Machine-learning estimates, not calculations

| crystal | symmetry | case | method | result |
|---|---|---|---|---|
| ZrO2 | - | Fe_int with charge +3, tetragonal | ML-predicted r2SCAN | long-range migration barrier 1.93 eV |
| InP | F-43m | +3 state of mobile interstitial Mo, zinc-blende | ML-predicted r2SCAN | long-range migration barrier 1.72 eV |
| GeO2 | P3121 | Pd on interstitial sites with charge +1, α-quartz | ML-r2SCAN | migration barrier 0.46 eV |
| CaF2 | Fm-3m | migration of interstitial Pt, fluorite-type, charge 0 | ML-estimated r2SCAN | energy barrier for diffusion (excluding formation) 1.01 eV |
| WC-type TaN | - | Au_N-V_N pair | ML-predicted r2SCAN | hopping barrier for long-range diffusion 4.9 eV |
| HfO2 | - | Bi interstitial, q = +3, polar orthorhombic | ML-estimated r2SCAN | diffusion barrier 2 eV |
| TiO2 | I41/amd | As hopping via vacancies, anatase, on O's site, paired with a vacancy of O, charge +1 | ML-predicted HSE06 | activation energy for migration 2.26 eV |
| C | Fd-3m | Zn_i^+2, diamond-cubic | ML-r2SCAN | kinetic barrier to long-range diffusion 1.3 eV |
| zircon-type HfSiO$_4$ | - | interstitial vanadium diffusion, 3+ charge state | ML-predicted DFT (r2SCAN) | migration barrier 0.71 eV |
| AlAs | F-43m | ruthenium migration by the interstitial mechanism, zinc-blende, charge +1 | ML-predicted r2SCAN | hopping barrier for long-range diffusion 0.94 eV |
| InGaZnO4 | P2/m | Co migration by the interstitial mechanism, ordered crystalline, charge 0 | ML-r2SCAN | energy barrier for diffusion (excluding formation) 0.4 eV |
| Au | - | Co_Au–V_Au complex, fcc | ML-r2SCAN | migration barrier 0.66 eV |
| LaAlO3 | - | diffusing Sb interstitials, q = +5, rhombohedral | ML-estimated HSE06 | rate-limiting migration barrier 2.99 eV |
| wurtzite GaN | - | Y interstitial, q = +3 | estimated r2SCAN | activation energy for migration 1.61 eV |
| BAs | F-43m | Bi(i)^+3, zinc-blende | surrogate r2SCAN | migration barrier 2.36 eV |
| rutile SnO2 | - | interstitial S atoms, q = 0 | surrogate r2SCAN | energy barrier for diffusion (excluding formation) 0.75 eV |